These calculated values have been blurred a little, so none is exact

Task: estimate the approximate HSE06 result for a nearest-neighbor C_{O}–N_{O} pair in monoclinic zirconium(IV) oxide (remark: a level of C_O–N_O may be missing).
Answer: E_bind (neutral defects, energy released on pairing) 2.88 eV

Q: What does approximate HSE06 give for Al on Hf's site next to Ca on Hf's site in monoclinic HfO2 in P21/c (remark: the host may rearrange around Al_Hf–Ca_Hf(0); the host may rearrange around Ca_Hf(0))?
A: The E_bind (neutral defects, energy released on pairing) is 1.36 eV.